Estimates, from a fitted model

Recall that the ML-estimated formation enthalpy of ScSF is -3.17 eV atom⁻¹.